Estimates for ideal, clean interfaces

P63/mmc Re(0001) on F-43m ZnS(100)
functional: surrogate r²SCAN+rVV10
remark: this method failed a lab check: work of separation
work of separation: 2.55 J/m²

rock-salt NdTe(100) on a cubic VN(100) substrate
functional: surrogate r²SCAN+rVV10
work of separation: 1.21 J/m²

hexagonal VB₂(101̄1) on a hexagonal LaCu₂(0001) substrate
functional: surrogate r²SCAN+rVV10
work of separation: 2.75 J/m²

cubic TiIr₃(100) on a β-Mo₂N(001) substrate
functional: surrogate r²SCAN+rVV10
work of separation: 4.44 J/m²

CrB-type TaB(010) on a fergusonite GdNbO₄(110) substrate
functional: surrogate r²SCAN+rVV10
remark: this method failed a lab check: work of separation
work of separation: 2.01 J/m²

P63/mmc Nb2GaC(0001) on Fm-3m DyH2(111)
functional: surrogate r²SCAN+rVV10
work of separation: 2.58 J/m²

cubic LaZn(110) on a L10 NbIr(110) substrate
functional: surrogate r²SCAN+rVV10
work of separation: 3.18 J/m²

tetragonal Ti₅Se₄(110) on a trigonal SrMg₂N₂(101̄1) substrate
functional: surrogate r²SCAN+rVV10
remark: this method failed a lab check: work of separation
work of separation: 1.28 J/m²

orthorhombic FeB(110) on a fcc Pd(100) substrate
functional: surrogate r²SCAN+rVV10
work of separation: 3.81 J/m²

Fd-3m Bi2Ru2O7(100) on P-62m TaN(10-11)
functional: surrogate r²SCAN+rVV10
work of separation: 2.19 J/m²

CaCu5-type ThIr₅(0001) on a hexagonal TaSi₂(0001) substrate
functional: surrogate r²SCAN+rVV10
work of separation: 5.84 J/m²

hexagonal Ti(0001) on a cubic LaMg(100) substrate
functional: surrogate r²SCAN+rVV10
work of separation: 2.49 J/m²

Pm-3m YZn(100) on P4/mmm TiAl(101)
functional: surrogate r²SCAN+rVV10
work of separation: 2.79 J/m²

rhombohedral BiAlO₃(112̄0) on a cubic SrMnO₃(110) substrate
functional: surrogate r²SCAN+rVV10
work of separation: 3.06 J/m²

WC-type ZrTe(101̄0) on a tetragonal WO₃(001) substrate
functional: surrogate r²SCAN+rVV10
remark: this method failed a lab check: work of separation
work of separation: 0.71 J/m²

antifluorite Ir₂P(100) on a hexagonal VB₂(101̄1) substrate
functional: surrogate r²SCAN+rVV10
work of separation: 5.02 J/m²

cubic LaH₂(110) on a cubic BaZrO₃(110) substrate
functional: surrogate r²SCAN+rVV10
remark: this method failed a lab check: work of separation
work of separation: 1.41 J/m²

bcc W(110) on an orthorhombic BaCl₂(100) substrate
functional: surrogate r²SCAN+rVV10
remark: this method failed a lab check: work of separation
work of separation: 0.77 J/m²

orthorhombic CaTiO₃(100) on a monoclinic ZrSe₃(001) substrate
functional: surrogate r²SCAN+rVV10
work of separation: 0.38 J/m²

tetragonal Cu₂CdSiTe₄(001) on a tetragonal SnO(001) substrate
functional: surrogate r²SCAN+rVV10
work of separation: 0.4 J/m²

cubic YZn(100) on an orthorhombic Nb₃B₄(001) substrate
functional: surrogate r²SCAN+rVV10
work of separation: 3.56 J/m²

orthorhombic SrCaSi(001) on a trigonal PtS₂(0001) substrate
functional: surrogate r²SCAN+rVV10
work of separation: 1.33 J/m²

cubic SrTiO₃(100) on a cubic ScAuSn(100) substrate
functional: surrogate r²SCAN+rVV10
work of separation: 1.26 J/m²

Pt(111) bonded to rock salt-structured ZrC(110)
functional: surrogate r²SCAN+rVV10
remark: this method has passed no lab check, and failed one on pairs that react
work of separation: 4.92 J/m²

monoclinic Ni₅Ge₃(100) on a cubic Li₃Sb(100) substrate
functional: surrogate r²SCAN+rVV10
remark: this method failed a lab check: work of separation
work of separation: 2.05 J/m²

hexagonal LaZn₅(0001) on a CsCl-type NdCd(110) substrate
functional: surrogate r²SCAN+rVV10
work of separation: 2.27 J/m²

hexagonal Pt₂B(0001) on a tetragonal CuInSe₂(103) substrate
functional: surrogate r²SCAN+rVV10
remark: this method failed a lab check: work of separation
work of separation: 1.98 J/m²

tetragonal K₂PtCl₄(001) on a tetragonal Cs₂HgO₂(001) substrate
functional: surrogate r²SCAN+rVV10
work of separation: 0.42 J/m²

hexagonal PtSn(101̄0) on a fcc Pb(111) substrate
functional: surrogate r²SCAN+rVV10
work of separation: 1.44 J/m²

C15 ScNi₂(100) on a tetragonal Mo₅Si₃(100) substrate
functional: surrogate r²SCAN+rVV10
work of separation: 4.32 J/m²

CuPd(110) bonded to O-terminated delafossite-structured PdCoO₂(0001)
functional: surrogate r²SCAN+rVV10
remark: this method has passed no lab check, and failed one on pairs that react
work of separation: 2.92 J/m²

orthorhombic MoP₂(010) on a hexagonal Mg(0001) substrate
functional: surrogate r²SCAN+rVV10
work of separation: 1.54 J/m²